Learned estimates of DFT results for real and hypothetical materials:

Q: What does ML-DFT-r2SCAN give for TlCa3FeNb3O13 in P2_1?
A: The J_s is 0.00 T.